compound; space group; method; B0 [GPa]
cubic W13Zn3Ta3; Pm-3n; ML-DFT-r2SCAN; 265